Calculated results with some random noise added

Q: What does approximate HSE give for C replacing O paired with S replacing O in m-hafnium oxide (remark: a level of C_O–S_O may be missing)?
A: The transition level ε(+/0) measured from the VBM is 3.63 eV.

Q: What does approximate HSE give for Mg on C's site next to Si on C's site in C in Fd-3m?
A: The transition level ε(+/0) measured down from the CBM is 5.59 eV.

Task: estimate the approximate HSE result for Hf on Y's site next to a vacancy of O in cubic Y2O3 in Ia-3.
Answer: transition level ε(2+/+) measured from the VBM 3.46 eV

Task: estimate the approximate r²SCAN result for Ni migration by the interstitial mechanism in Ga2O3 in C2/m (β-phase, charge +1, unpaired electrons: 1).
Answer: migration energy (E_m) parallel to [0 1 0] 0.36 eV

Task: estimate the approximate HSE result for Ga on Mg's site next to Sc on Mg's site in MgO in Fm-3m.
Answer: E_bind (positive = bound) for Ga_Mg^{-} + Sc_Mg^{+} → (Ga_Mg-Sc_Mg)^{0} 0.97 eV

Q: What does approximate HSE give for As replacing N paired with Li replacing Ga in hexagonal gallium nitride (remark: As_N–Li_Ga can rearrange into a lower defect)?
A: The E_bind (positive = bound) for As_N^{+} + Li_Ga^{0} → (As_N-Li_Ga)^{+} is 3.04 eV.

Q: What does approximate HSE give for N replacing O paired with a vacancy on the O sublattice in HfZrO4 (HZO) in Pc, monoclinic (ordered alloy) (remark: a level of N_O–v_O may be missing)?
A: The E_bind (positive = bound) for N_O^{-} + V_O^{0} → (N_O-V_O)^{-} is 0.12 eV.

Q: What does approximate r²SCAN give for Zn_i diffusion in tetragonal tin monoxide (+2 charge state)?
A: The E_mig within the (0 0 1) plane is 0.86 eV.

Q: What does approximate HSE give for a vacancy of O next to a vacancy of O in wurtzite BeO in P63mc?
A: The E_bind (positive = bound) for V_O^{0} + V_O^{0} → (V_O-V_O)^{0} is 0.28 eV.

Task: estimate the approximate r²SCAN result for Au_i diffusion in zinc-blende cadmium telluride (+1 charge state).
Answer: barrier to long-range migration in three dimensions 0.47 eV

Q: What does approximate HSE give for F replacing O paired with Hf replacing Al in theta-alumina?
A: The transition level ε(2+/0) measured from the VBM is 5.29 eV.

Task: estimate the approximate HSE result for F replacing S in molybdenite (molybdenum disulfide) in P63/mmc, hexagonal.
Answer: transition level ε(0/-) measured from the VBM 1.4 eV

Q: What does approximate HSE give for N on Se's site next to a vacancy of Zn in zinc-blende ZnSe in F-43m (remark: the host may rearrange around N_Se–v_Zn(+1); N_Se–v_Zn can rearrange into a lower defect; the host may rearrange around v_Zn(+1))?
A: The E_bind (positive = bound) for N_Se^{-} + V_Zn^{+} + h⁺ → (N_Se-V_Zn)^{+} is 1.69 eV.

Task: estimate the approximate HSE result for a Bi substitutional paired with a native Si interstitial in diamond cubic silicon.
Answer: E_bind (positive = bound) for E_F at the CBM 0.53 eV

Q: What does approximate HSE give for a native O interstitial paired with a native O interstitial in baddeleyite (zirconia) (remark: O_i–O_i(0) is lower with its parts further apart)?
A: The transition level ε(+/0) measured from the VBM is 0.8 eV.

Task: estimate the approximate r²SCAN result for Sn migration by the vacancy mechanism in SiC in P63mc (4H, on Si's site, paired with a vacancy of Si, charge 0, unpaired electrons: 2).
Answer: E_mig within the (0 0 1) plane 5.81 eV

Q: What does approximate HSE give for B replacing Al paired with a vacancy on the Al sublattice in w-aluminum nitride (remark: B_Al–v_Al can rearrange into a lower defect)?
A: The transition level ε(2-/3-) measured from the VBM is 2.89 eV.

Task: estimate the approximate r²SCAN result for Zr_i diffusion in fluorite-type calcium fluoride (+2 charge state, unpaired electrons: 2) (remark: r2SCAN's barrier changed by -0.58 eV from the smaller supercell to the larger, so it may not be converged in the cell's size; The lowest form's or the saddle's largest moves, in the smaller cell and then in HSE06, add up to over 0.8 Å, so HSE06's value is less sure).
Answer: barrier to long-range migration in three dimensions 3.2 eV

Task: estimate the approximate HSE result for C replacing N paired with Hf replacing Si in beta-silicon nitride.
Answer: E_bind (positive = bound) for neutral defects -1.02 eV

Q: What does approximate HSE give for Ge on Si's site next to interstitial F in alpha-quartz SiO2 in P3221 (remark: Ge_Si–F_i can rearrange into a lower defect; F_i can rearrange into a lower defect)?
A: The E_bind (positive = bound) for E_F at midgap is 0.23 eV.

Q: What does approximate HSE give for Mg on Cu's site next to Mg on Cu's site in Cu2O in Pn-3m?
A: The E_bind (positive = bound) for Mg_Cu^{+} + Mg_Cu^{+} → (Mg_Cu-Mg_Cu)^{2+} is -0.21 eV.

Task: estimate the approximate HSE result for F_i diffusion in zinc-blende aluminum arsenide (-1 charge state).
Answer: barrier to long-range migration in three dimensions 0.99 eV

Task: estimate the approximate HSE result for Al on B's site next to O on N's site in h-BN in P63/mmc.
Answer: E_bind (positive = bound) for neutral defects 1.85 eV

Q: What does approximate HSE give for Hf replacing In paired with Li replacing Zn in InGaZnO4 (IGZO) in P2/m, monoclinic (ordered alloy)?
A: The E_bind (positive = bound) for Hf_In^{+} + Li_Zn^{-} → (Hf_In-Li_Zn)^{0} is 0.81 eV.

Task: estimate the approximate HSE result for Te replacing Sb paired with Te replacing Sb in zinc-blende gallium antimonide in F-43m, cubic.
Answer: E_bind (positive = bound) for neutral defects -0.2 eV